Estimated by a model fitted to DFT

| Compound | Theory | Remark | Interfacial work of separation [J m⁻²] |
|---|---|---|---|
| γ-Ni(100)/body-centered cubic Ta(110) | ML-r2SCAN+rVV10 | - | 5.2 |
| baddeleyite-structured ZrO2(−111)/CuZn(110) interface | ML-r2SCAN+rVV10 | this method failed a lab check: a work of adhesion's change between two substrates | 0.8 |